Rough figures, taken from calculations and perturbed at random.

For the migration barrier in the (0 0 1) plane of Co migration by the interstitial mechanism in Al2O3 (R-3c, corundum, charge +1, unpaired electrons: 2), approximate r2SCAN meta-GGA yields 3.53 eV.
Going by approximate r2SCAN meta-GGA, the migration energy (Em) for three-dimensional transport for migration of the Co(Cu)–Vac(Cu) pair in copper should be 0.7 eV.
Approximate r2SCAN meta-GGA predicts the migration energy (Em) for three-dimensional transport for migration of the Sc(Cd)–Vac(Cd) pair in cadmium telluride (-1 charge state) to be 1.1 eV.
The approximate r2SCAN meta-GGA functional places the migration energy (Em) for three-dimensional transport for migration of the Sn(Ir)–Vac(Ir) pair in iridium at about 3.1 eV.
As for interstitial Mo (Mo(i)) diffusion in 4H-silicon carbide (neutral) (remark: The lowest form's or the saddle's largest moves, in the smaller cell and then in HSE06, add up to over 0.8 Å, so HSE06's value is less sure; If the spin changes on the way, to 2 unpaired electrons, the barrier in r2SCAN could be as low as 3.34 eV), the migration barrier in the (0 0 1) plane with approximate HSE06 hybrid DFT comes out at 3.67 eV.
Density functional theory with approximate r2SCAN meta-GGA puts the migration energy (Em) for three-dimensional transport for migration of the Mg(Sn)–Vac(Sn) pair in rutile stannic oxide (-6 charge state) (remark: r2SCAN's barrier changed by -0.51 eV from the smaller supercell to the larger, so it may not be converged in the cell's size; The guest and the vacancy have formal charges of one sign, so they may repel, and be kept together only by the definition; In r2SCAN a form with the empty site further from the guest, or the host further rearranged, lies up to 1.0 eV below the lowest compact form; In r2SCAN, at the lowest form, a mostly filled level lies 0.35 eV above the host's conduction edge, so with that method's gap the defect may not hold this charge there) at about 1.47 eV.
In this work, the migration energy (Em) for three-dimensional transport for interstitial Si (Si(i)) diffusion in germanium (neutral) at the approximate HSE06 hybrid DFT level is about 0.87 eV.
When migration of the Hf(Ga)–Vac(Ga) pair in gallium(III) nitride (-2 charge state) is treated with approximate HSE06 hybrid DFT, the migration barrier in the (0 0 1) plane is 2.4 eV.
[approximate r2SCAN meta-GGA] The E_mig along [0 0 1] for Br migration by the interstitial mechanism in GeO2 (P3121, α-quartz, charge -1) is 0.26 eV.
The predicted E_mig along [0 1 0] for interstitial Li (Li(i)) diffusion in β-gallium(III) oxide (+1 charge state), using approximate HSE06 hybrid DFT, is about 0.37 eV.
Approximate HSE06 hybrid DFT predicts the migration barrier in the (0 0 1) plane for migration of the Ni(Zn)–Vac(Zn) pair in zinc(II) oxide (-2 charge state, unpaired electrons: 2) to be 1.4 eV.
For a system consisting of migration of the Nb(Ni)–Vac(Ni) pair in nickel, the approximate r2SCAN meta-GGA migration energy (Em) for three-dimensional transport is about 1.4 eV.
The value we adopt for the approximate HSE06 hybrid DFT migration energy (Em) for three-dimensional transport of Au migration by the interstitial mechanism in SiGe (F-43m, ordered zinc-blende, charge +1) is 0.2 eV.
The approximate r2SCAN meta-GGA functional places the migration energy (Em) for three-dimensional transport for Br migration by the interstitial mechanism in Cu2O (Pn-3m, cuprite, charge -1) (remark: The lowest form's or the saddle's largest moves, in the smaller cell and then in HSE06, add up to over 0.8 Å, so HSE06's value is less sure) at about 0.1 eV.
The migration energy (Em) for three-dimensional transport that approximate r2SCAN meta-GGA assigns to migration of the Ga(Ni)–Vac(Ni) pair in nickel is about 0.61 eV.
In approximate HSE06 hybrid DFT, the migration barrier in the (0 0 1) plane associated with interstitial B (B(i)) diffusion in bulk 2H-tungsten disulphide (-1 charge state) is 1.46 eV.
Evaluating the E_mig along [0 0 1] for interstitial K (K(i)) diffusion in rutile stannic oxide (+1 charge state) with approximate r2SCAN meta-GGA gives about 0.19 eV.
